Estimates from a network trained on simulations for real and hypothetical materials (not calculations).

Q: What does ML-r²SCAN give for the (10-11) surface of Mn5Pt8Sn3 in R-3m?
A: The surface energy γ is 1.32 J/m^2.

Task: estimate the ML-r²SCAN result for a VTi/Al₂O₃ gate stack (remark: a learned potential made the glass).
Answer: work of separation W_sep without relaxation 3.82 J/m^2

Task: estimate the ML-r²SCAN+rVV10 result for HoO(NO₃) in #39.
Answer: formation energy -1.87 eV per atom

Task: estimate the ML-r²SCAN+U result for CoAlTeO₆ in #2.
Answer: static k value 14.1